Machine-learning estimates for possibly hypothetical materials (not simulated directly)

We ran ML-r²SCAN on MgRh17Zn8 (Pmmn) and found that its E_f is -0.2 eV per atom.
When monoclinic NdTa3O9 (C2/m, monoclinic) (at 300 kelvin) is calculated with ML-r²SCAN, the isotopically pure lattice thermal conductivity is 5 W/(m K).
We ran ML-r²SCAN on triclinic Li5ReSe6 (P-1, triclinic) and found that its high-frequency relative permittivity is 10.
When rhombohedral CoFe3O6 (R32, rhombohedral) is calculated with ML-r2SCAN, quasi-harmonic to first order, the mean linear thermal expansion coefficient at 300 K from r2SCAN is 7 ppm/°C.
We ran ML-r2SCAN+rVV10 with HSE06 band edges on Fd-3m HfMo2(110) on F-43m ZnS(110) (remark: this method failed a lab check) and found that its Schottky barrier height for electrons is 1.1 eV.
We ran ML-r²SCAN on monoclinic Na4CdSO6 (C2, monoclinic) and found that its conduction-band effective mass is 0.5 m0.
We ran ML-r2SCAN+rVV10 on cubic Fr3SF(100) (Pm-3m, cubic) and found that its valence band maximum below the vacuum level is 2.2 eV.
When CaV2O5(OH)2 (Amm2) is calculated with ML-HSE06, the estimated energy band gap is 4.4 eV.
We ran ML-r2SCAN+rVV10 on CuZn(110) on Ta2C(0001) (anti-CdI2 structure) (remark: this method failed a lab check) and found that its work of separation (WoS) is 4.2 J m-2.
When amorphous B51Al44La5 oxide is calculated with ML-r2SCAN+rVV10 (remark: a learned potential made the glass), the formation energy is -2.9 eV per atom.
We ran ML-r²SCAN on a-ZrO2 with a NiV metal gate (remark: a learned potential made the glass) and found that its unrelaxed W_sep is 3.0 J m-2.
When the ZrTe2–ML h-BN interface is calculated with ML-r2SCAN+rVV10 with HSE06 band edges (remark: this method failed a lab check), the Schottky barrier height for electrons is 3.9 eV.